Rough figures, taken from calculations and perturbed at random.

Our approximate PBE0 estimate of the acceptor level (-/0) above E_v for an O_i center in alpha-quartz silicon(IV) oxide (P3221) is about 4.37 eV.
Within approximate r2SCAN+rVV10 with HSE06 band edges, the p-type Schottky barrier height for face-centered cubic Pd(111)/tetragonal AgInSe2(101) (remark: this method failed a lab check: a barrier's change between two metals on one substrate) comes to 0.6 eV.
Approximate r2SCAN+rVV10 puts the unrelaxed W_sep for 1L-SnS supported on Td-WTe2 at 0.1 J m-2.
Evaluating the conduction band step from ZnTe to CdS0.625Te0.375 for the ZnTe–CdTe0.375S0.625 heterointerface grown on ZnTe(001) with approximate HSE06 + spin-orbit coupling gives about -1.0 eV.
We consider monolayer W0.5Mo0.5Te2 stacked on monolayer InSe (remark: this method failed a lab check: barrier for holes), for which the approximate r2SCAN+rVV10 with HSE06 band edges valence band step from Mo0.5W0.5Te2 to InSe is -2.0 eV.
Approximate HSE06 | the O_i–Ge_Ga center in β-gallium sesquioxide | metastable donor level (0/+) above E_v | 2.8 eV
Q: What is the approximate HSE06 + spin-orbit coupling conduction band step from InAs0.4375Sb0.5625 to InAs0.75Sb0.25 for the InSb0.5625As0.4375–InSb0.25As0.75 heterointerface grown on InP0.375Sb0.625(110) (remark: a layer has next to no gap)? A: -0.31 eV.
Modelling monolayer antimonene stacked on monolayer InSe with approximate r2SCAN+rVV10 with HSE06 band edges, one finds that the conduction band step from InSe to antimonene is 0.69 eV.
Applied to the Y_Ge–Y_Ge center in quartz-type germanium(IV) oxide, approximate r2SCAN gives the metastable acceptor level (-/0) above E_v as about 2.54 eV.
In approximate PBE0, the binding energy of the complex for (Hf_Al–Hf_Al)′ formed from Hf_Al′ + Hf_Al× (positive means attraction) associated with the Hf_Al–Hf_Al center in θ-aluminum(III) oxide (C2/m) (remark: the host may rearrange around Hf_Al–Hf_Al(-1)) is 1.17 eV.
Based on approximate PBE0, the binding energy of the complex for (C_O–Si_Hf)•••••• formed from C_O•••••• + Si_Hf× (positive means attraction) for C on O's site next to Si on Hf's site in HfZrO4 (Pc, an ordered alloy) (remark: the host may rearrange around C_O–Si_Hf(+6); C_O–Si_Hf(+6) may not be converged; the host may rearrange around C_O(+6); C_O(+6) may not be converged) is estimated at 2.75 eV.
The valence band step from GaAs to Al0.25Ga0.75As for the Al0.25Ga0.75As/GaAs(001) interface, according to approximate r2SCAN, is about -0.2 eV.
According to approximate HSE06, the impurity transfer energy from bulk In0.5Ga0.5P to bulk In0.5Al0.5P for tellurium occupying the phosphorus site at the boundary between the In0.5Al0.5P layer and the underlying In0.5Ga0.5P(001) (1.55×10¹⁴ per cm²) equals 0.06 eV.
